Source of all values: a machine-learned model estimating the named method's output, not calculations or measurements. Some random noise has been added.

For a system consisting of the Pd-on-Al substitution next to substitutional F on the O site in θ-Al2O3 (remark: all defects neutral), the estimated HSE06 pair binding energy is 2.4 eV.
Applied to the Nb_i defect at the plane of contact between BaSi6 and Si(001) (remark: an idealized interface), estimated r2SCAN gives the dopant segregation energy (best interface site relative to the semiconductor interior, negative if the interface is preferred) as about -1.34 eV.
Here the film-substrate work of separation (including relaxation, with the impurity remaining on the surface where it is more stable) for Sb(0001) bonded to anti-CdI2-type Ta2C(01-11) with Zr at a coverage of 1.88 ML in between (remark: this method has passed no lab check, and failed one on pairs that react) is given by estimated r2SCAN+rVV10 as 3.4 J/m2.
Estimated r2SCAN bulk-to-interface transfer energy (dopant energy at the best interface site minus that in the semiconductor) for an extra Mo atom between lattice sites sitting between the amorphous ZrO1.71N0.19 film and the SiGe3(001) surface (remark: an idealized interface; a learned potential made the glass): -1.2 eV.
The estimated HSE06 number for the pairwise binding energy of zinc-blende GaP containing the Co_i defect and a single La atom replacing Ga as nearest neighbours (remark: all defects neutral) is 0.6 eV.
Next is Si (Fd-3m) with Ge on the Si sublattice sitting right next to the Hf interstitial (remark: all defects neutral), where estimated HSE06 puts the pair binding energy at 0.07 eV.
In the estimated r2SCAN description of Bi occupying one Si site sitting between the PtSn2 (relaxed from COD 1539835) film and the Si(001) surface (remark: an idealized interface), the interface segregation energy is -1.48 eV.
If estimated HSE06 is used for the B_Zn substitutional defect adjacent to N at a site normally held by S in ZnS (F-43m), the resulting pair binding energy (neutral charge states, negative if unbound) is 3.7 eV.
